{"formula": "Ir₂P contact to 6H-SiC(0001)", "xc": "ML-r²SCAN with HSE06 band edges", "remark": "this method failed a lab check", "Schottky barrier height for electrons [eV]": 1.38}
{"formula": "PdCu contact to ZnTe(110)", "xc": "ML-r²SCAN with HSE06 band edges", "remark": "this method failed a lab check", "Schottky barrier height for electrons [eV]": 1.14}
{"formula": "Hf2Cu on Si(110), with segregated P", "xc": "ML-r²SCAN with HSE06 band edges", "remark": "this method failed a lab check", "Schottky barrier height for electrons [eV]": 0.33}
{"formula": "TaPt₃ contact to CdZnTe₂(110)", "xc": "ML-r²SCAN with HSE06 band edges", "remark": "this method failed a lab check", "Schottky barrier height for electrons [eV]": 0.57}